## gallium aluminum nitride (Ga2AlN3) (Imm2), Ni atom occupying a Ga lattice site
ML-r2SCAN with HSE06 band edges results
remark: further charges may be stable
acceptor level (-1/0) above Ev: 2.32 eV

## bismuth tin telluride (Bi2Sn3Te6) (R-3m), Sm atom occupying a Te lattice site
ML-HSE06 results
remark: further charges may be stable; 4f levels left out
acceptor level (-1/0) above Ev: 0.16 eV

## potassium dysprosium sulfide (KDyS2) (R-3m), Hf atom occupying a Dy lattice site
ML-DD-RSH-CAM results
remark: further charges may be stable; 4f levels left out
acceptor level (-1/0) above Ev: 3.98 eV

## BiSb3O9 (P21/m), Te atom occupying a Sb lattice site
ML-r2SCAN with HSE06 band edges results
remark: further charges may be stable
acceptor level (-1/0) above Ev: 2.99 eV

## lithium aluminum telluride (LiAlTe2) (I-42d), F atom occupying a Te lattice site
ML-r2SCAN+rVV10 with HSE06 band edges results
remark: further charges may be stable
acceptor level (-1/0) above Ev: 1.78 eV

## BaCa3Zn2Te2O12 (Pmn21), Ba antisite on the Te site
ML-r2SCAN with HSE06 band edges results
remark: further charges may be stable
acceptor level (-1/0) above Ev: 0.95 eV

## strontium titanium oxide (Sr2TiO4) (I4/mmm), Li atom occupying a Sr lattice site
ML-r2SCAN with HSE06 band edges results
remark: further charges may be stable
acceptor level (-1/0) above Ev: 0.76 eV

## FrBF4 (Pnma), F vacancy
ML-HSE06 results
remark: further charges may be stable
acceptor level (-1/0) above Ev: 8.64 eV